Crystal, Symmetry, Case, Functional, Remark, Result
Bi₅Na₉Rb₅Cs, Pca2₁, temperature: 300, ML-r²SCAN+rVV10, -, "isotopically pure average lattice thermal conductivity at 300 K (r2SCAN, BTE) 0.37 W/(m K)"
Tl4Ge8S3, P-3m1, -, ML-r²SCAN+rVV10, -, hole effective mass m_p* 0.304 m0
BiSbSe₃, Pnma, "neutral missing Bi atom, μ_Bi at the Bi-rich limit", ML-r²SCAN+rVV10, -, energy of formation 2.69 eV
Mo₄RhY, C2/m, -, ML-DFT (r2SCAN), -, predicted bandgap 0.00 eV
AlGa₈Zn₆, P3̄1m, -, ML-DFT (r2SCAN), -, predicted bandgap 0.00 eV
amorphous Al73Ti21Se6 oxide, -, -, ML-DFT (r2SCAN), a learned potential made the glass, static relative permittivity 11.8
Na9La2EuGa3Bi6S22, P-1, -, ML-DFT (r2SCAN), -, formation enthalpy -1.19 eV/atom
"ScPd₃/Si(111) Schottky junction, with segregated Se", -, -, ML-DFT (r2SCAN), -, areal energy density of the interface 0.01 J/m^2
AgZrLa, P4/nmm, -, ML-DFT (r2SCAN), -, elastic shear modulus 22.0 GPa
amorphous N₄₀Nb₆₀ (density 2.652 g/cm³), -, -, ML-DFT (r2SCAN), a learned potential made the glass, static relative permittivity 17.3
SnHgS₃, P2₁/m, -, ML-r²SCAN+rVV10, -, hole effective mass m_p* 0.88 m0
SnTeS homobilayer, -, -, ML-r²SCAN+rVV10, this method failed a lab check, work of separation 0.267 J/m^2
AgAs₃, Im3̄, -, ML-DFT (r2SCAN), without LO-TO splitting, maximum zone-center phonon frequency (no LO-TO splitting) 232 cm-1
(211) Rh₂Co₃Mg₃ surface, P4/mmm, -, ML-DFT (r2SCAN), -, work function φ 3.90 eV
Cd₂CaF₆, P4₂/mnm, -, ML-DFT (r2SCAN), -, average electron effective mass 0.53 m0
(221) IrHf₂B₂ surface, Pnnm, -, ML-DFT (r2SCAN), -, specific surface energy 2.64 J/m^2
amorphous SiO₂-ZrO₂-WO₃ (molar ratio 75:17:8), -, -, ML-r²SCAN+rVV10, a learned potential made the glass, formation energy relative to the pure elements -2.98 eV/atom
La7Hf4Te4Pt2, P3m1, -, ML-DFT (r2SCAN), -, formation enthalpy -1.04 eV/atom
Be3Ir on amorphous HfSiO4, -, -, ML-DFT (r2SCAN), a learned potential made the glass; this method failed a lab check, effective workfunction Φ_eff 4.00 eV
WGe₂/Si(001) Schottky junction, -, -, ML-r²SCAN with HSE06 band edges, this method failed a lab check, Schottky barrier height for electrons 0.52 eV
MgIr2 on ZnO(000-1), -, -, ML-r²SCAN with HSE06 band edges, this method failed a lab check, Schottky barrier height for electrons 0.08 eV
La3Ga2, P4/mbm, -, ML-DFT (r2SCAN), -, formation enthalpy -0.54 eV/atom
amorphous Se₇₈As₈Ge₈Al₆, -, -, ML-r²SCAN+D3, a learned potential made the glass, predicted E_gap (excl. tail states) 1.64 eV
Ga3SrHgTa3O14, R-3m, -, ML-r²SCAN+rVV10, -, compression modulus 209 GPa